Estimates from a network trained on simulations (not simulated directly).

Within ML-r²SCAN+rVV10, the interface between Os(0001) and BaF2(111) (remark: this method failed a lab check) is found to have a work of separation (WoS) of 0.59 J m-2.

the interface between RuAl(110) and TiSi(110) was studied in ML-r²SCAN+rVV10 (remark: this method failed a lab check), where its work of separation (WoS) equals 3.66 J m-2.

the interface between Au(001) and RuB2(210) was studied in ML-r²SCAN+rVV10 (remark: this method failed a lab check), where its work of separation (WoS) equals 2.70 J m-2.

the interface between Ni(111) and CeO2(110) was studied in ML-r²SCAN+rVV10 (remark: this method failed a lab check), where its work of separation (WoS) equals 1.75 J m-2.

Within ML-r²SCAN+rVV10, the interface between TiN(001) and ZrSi2(111) (remark: this method failed a lab check) is found to have a work of separation (WoS) of 1.41 J m-2.

Within ML-r²SCAN+rVV10, the interface between Ca(111) and KBr(001) (remark: this method failed a lab check) is found to have a work of separation (WoS) of 0.24 J m-2.

Within ML-r²SCAN+rVV10, the interface between K(110) and tungsten carbide-structured TaN(10−10) (remark: this method failed a lab check) is found to have a work of separation (WoS) of 1.07 J m-2.

Within ML-r²SCAN+rVV10, the interface between Cd(0001) and PtCoO2(01−12) (remark: this method failed a lab check) is found to have a work of separation (WoS) of 1.49 J m-2.

Within ML-r²SCAN+rVV10, the interface between In(101) and RuO2(110) (remark: this method failed a lab check) is found to have a work of separation (WoS) of 1.95 J m-2.

the interface between Nb(110) and V-ended SrVO3(001) was studied in ML-r²SCAN+rVV10 (remark: this method failed a lab check), where its work of separation (WoS) equals 3.62 J m-2.

Pb(001) on ZnAl2O4(001) (spinel structure) was studied in ML-r²SCAN+rVV10 (remark: this method failed a lab check), where its work of separation (WoS) equals 0.41 J m-2.

the interface between Rh(001) and CaF2(111) was studied in ML-r²SCAN+rVV10 (remark: this method failed a lab check), where its work of separation (WoS) equals 0.59 J m-2.